ML estimates for possibly hypothetical materials (not calculations).

- CsHfReN4 (space group P63): ML-HSE06 predicted band gap 3.00 eV
- Ba2HIO6 (space group I212121): ML-HSE06 predicted band gap 4.37 eV